Estimates from a network trained on simulations for known or invented materials

1. orthorhombic Pr2CrSi2Ni15 (Cmme, No. 67): ML-r2SCAN volume 12.7 Å³ per atom
2. orthorhombic FrH2F6 (Pnma, No. 62): ML-r²SCAN+U vibrational free energy (298 K) 37 meV/atom